ML estimates for possibly hypothetical materials (not calculations)

an ML model of the study of adsorption in HSE06+D4 (starting from r2SCAN+rVV10's structures) predicts that the (110) facet of Hf₂Pt₃ in #63 has an O* adsorption energy ΔE_ads (hybrid DFT, HSE06+D4) of -1.3 eV.
ML-RPBE predicts that the (102) facet of TiFe₃Hg in #129 has a RPBE adsorption energy of CH₃ of 0.4 eV.
an ML model of the study of adsorption in HSE06 (starting from r2SCAN's structures) gives the (301) surface of WNiSn in Pnma a hybrid-DFT (HSE06) adsorption energy for *O of -0.8 eV.
ML-r2SCAN predicts that the (100) surface of ScHf2Zr8 in P-1 has a r2SCAN E_ad(CO) of -3.8 eV.
an ML model of the study of adsorption in HSE06 (starting from r2SCAN's structures) gives the (001) facet of AcMg₄Ga₂ in #65 a hybrid-DFT (HSE06) adsorption energy for *Cl of -2.3 eV.
ML-BEEF-vdW, on RPBE's structures gives the (011) surface of Zr6C2O in Pnnm a BEEF-vdW hydrogen adsorption energy E_ads of -1.0 eV.
ML-RPBE predicts that the (001) facet of CoMoB₂ in #38 has a RPBE adsorption energy of OH of -0.2 eV.
ML-RPBE predicts that the (100) facet of Ni₆AlHf in #123 has a RPBE adsorption energy of OH of -0.9 eV.
an ML model of the study of adsorption in HSE06+D4 (starting from r2SCAN's structures) predicts that the (010) facet of CuNi₄AgF₂ in #62 has a N* adsorption energy ΔE_ads (hybrid DFT, HSE06+D4) of 1.0 eV.
an ML model of the study of adsorption in HSE06 (starting from r2SCAN's structures) gives the (0001) facet of La₈Ta₇VO₃₂ in #156 an adsorption energy E_ads of CH₃ calculated with the HSE06 hybrid functional of 1.4 eV.
ML-r2SCAN gives the (11-20) surface of Ti2AsTe in P-6m2 a r2SCAN E_ad(H₂O) of -1.1 eV.
ML-RPBE predicts that the (101̄1) facet of HfBe₂ in #191 has a ΔE_H (RPBE) of -0.8 eV.
ML-RPBE predicts that the (001) facet of Na₂Pb₃ThS₆ in #12 has a ΔE_C (RPBE) of 4.8 eV.
an ML model of the study of adsorption in HSE06+D4 (starting from r2SCAN's structures) gives the (100) surface of NbN in Fm-3m a N* adsorption energy ΔE_ads (hybrid DFT, HSE06+D4) of 0.2 eV.
an ML model of the study of adsorption in HSE06 (starting from r2SCAN's structures) predicts that the (130) facet of Sc₂Pd₈Si in #71 has a hybrid-DFT (HSE06) adsorption energy for *Cl of -1.8 eV.
an ML model of the study of adsorption in HSE06+D4 (starting from r2SCAN's structures) predicts that the (0001) surface of CuGeAsO in R3m has a H* adsorption energy ΔE_ads (hybrid DFT, HSE06+D4) of -0.1 eV.
ML-RPBE predicts that the (101̄0) facet of PdO₂ in #186 has a ΔE_O (RPBE) of 2.8 eV.
an ML model of the study of adsorption in HSE06 (starting from r2SCAN+rVV10's structures) gives the (0001) facet of ReAs in #189 a hybrid-DFT (HSE06) adsorption energy for *S of -1.7 eV.
an ML model of the study of adsorption in HSE06 (starting from r2SCAN's structures) predicts that the (103) facet of YFe₂Si₂ in #139 has a hybrid-DFT (HSE06) adsorption energy for *H of -0.3 eV.
ML-RPBE predicts that the (110) facet of Ba₂YAmO₆ in #225 has a ΔE_H (RPBE) of -1.1 eV.
an ML model of the study of adsorption in HSE06 (starting from r2SCAN's structures) gives the (10-1) surface of Zr2SeS2 in C2/c a hybrid-DFT (HSE06) adsorption energy for *H of 0.3 eV.
ML-r2SCAN predicts that the (101̄0) facet of Fe₃Ga in #194 has an E_ads(S) from r2SCAN of -2.1 eV.
ML-RPBE predicts that the (010) facet of SrAuGa₄ in #63 has a RPBE adsorption energy of CO of -0.2 eV.
ML-RPBE gives the (101̄) facet of Nb₅Ru₄B in #12 a ΔE_O (RPBE) of -2.2 eV.